Estimates for ideal, clean interfaces

## I41md NbAs(001) on Pm-3n V3Sn(100)
ML-estimated r2SCAN+rVV10 results
work of separation: 4.86 J/m²

## P-3m1 SiTe2(0001) on I41/amd Sn(110)
ML-estimated r2SCAN+rVV10 results
work of separation: 0.48 J/m²

## half-Heusler LiAlGe (110) covered by cubic LaS (100)
ML-estimated r2SCAN+rVV10 results
remark: this method failed a lab check: work of separation
work of separation: 1.16 J/m²

## rhombohedral Pt2Te3 (0001) covered by L21 Co2FeAl (111)
ML-estimated r2SCAN+rVV10 results
work of separation: 2.35 J/m²

## cubic TiN (100) covered by orthorhombic AuSn4 (110)
ML-estimated r2SCAN+rVV10 results
work of separation: 0.94 J/m²

## rhombohedral Ba3Nb2O8 (0001) covered by α-Ti3AlC2 (0001)
ML-estimated r2SCAN+rVV10 results
remark: this method failed a lab check: work of separation
work of separation: 0.45 J/m²

## tetragonal Ba4As2O (001) covered by chalcopyrite MgGeAs2 (001)
ML-estimated r2SCAN+rVV10 results
work of separation: 1.12 J/m²

## cubic InAs (110) covered by triclinic Bi4O7 (010)
ML-estimated r2SCAN+rVV10 results
work of separation: 0.29 J/m²

## cubic LaZn (110) covered by cubic ThN (111)
ML-estimated r2SCAN+rVV10 results
work of separation: 2 J/m²

## trigonal ThCu2P2 (10-11) covered by trigonal MgCl2 (0001)
ML-estimated r2SCAN+rVV10 results
work of separation: 0.28 J/m²

## hexagonal YB2 (10-10) covered by cubic HfRu (100)
ML-estimated r2SCAN+rVV10 results
work of separation: 6.48 J/m²

## orthorhombic Ag3AsS4 (010) covered by tetragonal Ti4O5 (101)
ML-estimated r2SCAN+rVV10 results
remark: this method failed a lab check: work of separation
work of separation: 3.63 J/m²

## CsCl-type SmRh (111) covered by bcc Mo (111)
ML-estimated r2SCAN+rVV10 results
work of separation: 4.07 J/m²

## cubic AlAs (111)B covered by trigonal NiTe2 (0001)
ML-estimated r2SCAN+rVV10 results
remark: this method failed a lab check: work of separation
work of separation: 0.79 J/m²

## cubic ZrC (100) covered by tetragonal Mo2B (211)
ML-estimated r2SCAN+rVV10 results
work of separation: 3.31 J/m²

## hexagonal CaIn2P2 (0001) covered by orthorhombic Ti9Se2 (100)
ML-estimated r2SCAN+rVV10 results
remark: this method failed a lab check: work of separation
work of separation: 2.62 J/m²